Predictions of a model fitted to DFT for possibly hypothetical materials.

When orthorhombic Nb2Ru3Al [Cmmm] is calculated with ML-r2SCAN, the ε_2^inter(1.25 eV) is 23.0.

When Mn3H16PbN4Cl12 [P-1] is calculated with ML-HSEsol, the predicted smallest direct band-gap energy E_g,dir is 3.22 eV.

We ran ML-r2SCAN on orthorhombic TiVW2 [Immm] and found that its rms band velocity at the Fermi level is 4.03 ×10⁵ m/s.

We ran ML-r2SCAN on a (001)-oriented surface of orthorhombic AuCaGaO4 [Imma] (from the bulk band edges) and found that its electron affinity is 4.26 eV.

We ran ML-r2SCAN on monoclinic Ba2Cu5As4 [C2/m] and found that its width of the energy range where the principal components of Re ε differ in sign is 0.041 eV.

When triclinic Ti3Ga3Te2Pd2Ru3 [P1] is calculated with ML-r2SCAN, the absorption cross section per unit volume of a small sphere in water from 700 to 1350 nm is 2.94 μm²/μm³.

We ran ML-r2SCAN on monoclinic HfZr2Cu [Cc] (remark: probably metallic, and in good metals electrons carry most of the heat) and found that its amorphous limit of the lattice thermal conductivity is 0.657 W/(m·K).

We ran ML-r2SCAN on Sr3RuSn3 [Imm2] and found that its net spin moment is 0.001 μB per atom.

We ran ML-r2SCAN on NaGaBa [Pnma] and found that its V/N is 34.4 Å³/atom.

We ran ML-r2SCAN on tetragonal Ca2Ni4AlSi3 [P-4m2] and found that its Pugh ratio (K/G) is 2.31.

When tetragonal Sr2ZnGe2OS6 [P-421m] is calculated with ML-r2SCAN, the largest shear piezoelectric modulus d is 7.2 pC/N.

We ran ML-r²SCAN+rVV10 on trigonal CrO2 [P-3m1] and found that its ε_2^inter(0.5 eV) is 16.1.

We ran ML-r2SCAN on rhombohedral Cu4PdZn2Al [R-3m] and found that its DOS(E_F) is 0.278 per eV per atom.

When rhombohedral Sr6Al14Cu8SnAu [R-3m] is calculated with ML-r2SCAN, the A^U is 0.151.

We ran ML-r2SCAN on monoclinic Ti8CuC4 [C2/m] and found that its lowest Drude plasma frequency is 1.79 eV.

When the Co(0001)/molybdenum disilicide-type WSi2(110) interface is calculated with ML-r²SCAN+rVV10 (remark: this method failed a lab check), the contact angle (CA) is 44 °.

We ran ML-r2SCAN on tetragonal La2CuCo3Sb4 [P-4m2] and found that its bare intraband plasma frequency ħω_p is 3.17 eV.

When CaO6Zn6 [Immm] is calculated with ML-r2SCAN, the incompressibility K is 136 GPa.

When tetragonal CoAs2S4 [I-4] is calculated with ML-r²SCAN shifted to the HSE06 gap, the n(E ⊥ c) at 589 nm is 3.15.

We ran ML-r²SCAN+rVV10 on C8H6BrN3S [P21/c] and found that its m_e* (DOS) is 6.6 m₀.

We ran ML-r²SCAN+rVV10 shifted to the HSE06 gap on monoclinic ordered Li2CaGeSe3.5S0.5 [P21] and found that its refractive index n in the crystallographic c direction at λ = 589 nm is 2.43.

When monoclinic Na2CaCo2F10 [C2] is calculated with ML-r²SCAN+U, the band-gap shift per unit pressure is -6 meV/GPa.

We ran ML-r²SCAN + SOC on triclinic Na2Hf3Mo5PdO23 [P-1] and found that its spin-orbit-induced spin splitting in the valence band is 0.00 meV.

We ran ML-r²SCAN+U on FeGeF7 [P21/c] and found that its elastic stiffness constant C12 is 17 GPa.